Estimates, from a fitted model

Columns: ML-estimated band gap [eV]; ML-estimated dielectric constant
Cs0.25Rb0.75Cu2I3 = 3.43 6.2
Rb2SeI6 = 1.27 9.6
Eu2AgAlSe4 = 1.98 11.4
Mg2.48Cu0.52P2 = 1.89 15.6
K2SClF5 [P21/c, monoclinic] = 3.73 7.1
DySeI = 2.85 10.0
Mg0.98Ca0.02O = 7.69 10.1
MnTeBr = 1.73 10.9
Lu3B3C2O12 = 6.23 9.3
Na2H2PbC8Br4O6 [C2/c, monoclinic] = 3.05 6.4
Bi2Se1.37S1.63 = 0.68 86
CrSi3 = 0.29 36.5
K3Bi2Br9 = 2.63 13.1
Y0.3La0.7N [Fm-3m, cubic] = 1.38 100
K0.92Rb0.08NdS2 = 3.62 11.2
Sr0.04Ba1.96ScTaO6 = 4.41 35.5